Estimated by a model fitted to DFT

We ran ML-predicted r²SCAN+rVV10 on tetragonal Zn₃P₂(001) deposited on tetragonal Cu₂CdGeSe₄(001) and found that its interface separation energy is 0.65 J/m². When trigonal CaI₂(0001) deposited on orthorhombic La₂TiO₅(001) is calculated with ML-predicted r²SCAN+rVV10, the interface separation energy is 0.25 J/m². When cubic YMg(111) deposited on perovskite GdGaO₃(110) is calculated with ML-predicted r²SCAN+rVV10 (remark: this method failed a lab check: work of separation), the interface separation energy is 2.36 J/m². When hcp Tl(101̄1) deposited on Td-WTe₂(001) is calculated with ML-predicted r²SCAN+rVV10, the interface separation energy is 0.55 J/m². When rhombohedral LaAlO₃(0001) deposited on monoclinic ScTaO₄(010) is calculated with ML-predicted r²SCAN+rVV10, the interface separation energy is 1.62 J/m². When cubic Ir(111) deposited on tetragonal MoSi₂(001) is calculated with ML-predicted r²SCAN+rVV10, the interface separation energy is 4.69 J/m². When Sc(0001)/Si-terminated CoSi(111) is calculated with ML-predicted r²SCAN+rVV10 (remark: this method has passed no lab check, and failed one on pairs that react), the work of interfacial separation per unit area is 4.03 J/m². When rutile IrO₂(110) deposited on cubic MgSe₂(110) is calculated with ML-predicted r²SCAN+rVV10 (remark: this method failed a lab check: work of separation), the interface separation energy is 2.53 J/m².